Estimates from a network trained on simulations (not simulated directly).

formula; space group; theory; remark; magnetic moment per atom [μ_B/atom]
Ho₈Mn₇MoTe₁₆; #1; ML-r2SCANh; 4f moments left out; 0.002
K₅ErCu₂Cl₁₀; #65; ML-r2SCAN+U+rVV10; 4f moments left out; 0.000